Properties predicted by machine learning for known or invented materials (not calculations).

formula	theory	remark	ideal work of separation [J/m²]
P63/mmc MnBi(10-11) deposited on R-3c LaAlO3(11-20)	ML-r2SCAN+rVV10	this method failed a lab check	1.16
Fm-3m NaCl(110) deposited on P213 ZrOS(110)	ML-r2SCAN+rVV10	this method failed a lab check	0.80
P63/mmc V2AlC(0001) deposited on Pnma PbBr2(001)	ML-r2SCAN+rVV10	this method failed a lab check	1.73
Fm-3m Au(110) deposited on F-43m ScNiBi(100)	ML-r2SCAN+rVV10	this method failed a lab check	2.44
P63/mmc Ta2GaC(0001) on P-3m1 ZrTe2(0001)	ML-r2SCAN+rVV10	this method failed a lab check	1.81
C2/m BaBiO3(111) deposited on P-4m2 AlInAs2(100) [zincblende (110)]	ML-r2SCAN+rVV10	this method failed a lab check	2.13
Fm-3m Pd(111) deposited on Cmcm Hf3AlN(010)	ML-r2SCAN+rVV10	this method failed a lab check	5.79
Pm-3m BaSnO3(100) on P42/nmc ZrO2(100), fit 2	ML-r2SCAN+rVV10	this method failed a lab check	1.91
Pm-3m RuAl(100) deposited on I4/mcm Ni2B(110)	ML-r2SCAN+rVV10	this method failed a lab check	5.85
P4/mbm Mo3B2(110) deposited on P42/mnm CrO2(100)	ML-r2SCAN+rVV10	this method failed a lab check	3.97
Pm-3m TbMg(100) on Cmcm MgTi2O5(001)	ML-r2SCAN+rVV10	this method failed a lab check	2.80
Fm-3m KF(100) on P63mc CdSe(10-10)	ML-r2SCAN+rVV10	this method failed a lab check	0.31